Estimates, from a fitted model

# ML-estimated highest phonon frequency [wavenumbers]; ML-estimated Debye temperature [kelvins]; ML-estimated volume per atom [Å³]; ML-estimated rigidity modulus [GPa]; ML-estimated Knoop hardness [GPa]
AgBC: 1400 457 11.2 72 9.3
LiNa3(IrO3)2: 630 361 10.9 39 6.2
Fd-3m Ce2Ir2O7: 650 391 12.5 71 11.2
RbOs0.08Re0.92O4: 1000 182 18.4 10 2.02
K2SCl4: 430 185 29 6.5 0.62
Mg0.13Co0.87FeBO4 (Pnma, #62): 1200 585 9.7 67 9.8
LiCd2Pd: 300 227 16.8 26 1.41
BaZrGe: 210 215 29 26 3.56
ErAlO3: 730 598 10.1 120 12.8
AlFeSbO: 590 308 16.2 40 4.61
NaAl: 300 331 23 16 1.49
KAsAg2Se4: 290 161 27 11 1.12
Mg2AsPO7: 1200 598 11.2 59 6.9
K2In2O3: 570 277 19.3 23 3.26
KTlC4S4: 1500 168 22 7.1 1.38
Ba0.77La0.23B6: 1100 763 11.0 130 28.7